Estimates, from a fitted model

For each compound: ML-estimated bulk modulus [GPa]; ML-estimated enthalpy of formation [eV/at.]; ML-estimated Debye temperature [kelvins]
ZrGe₁.₂B₁₀.₈: 190 -0.21 788
hafnium antimonide (Hf₂Sb): 110 -0.65 207
Cs₆Ba₈Se₂S₉: 27 -2.0 174
scandium hafnium fluoride (Sc₀.₈Hf₀.₂F₃.₄): 76 -4.2 445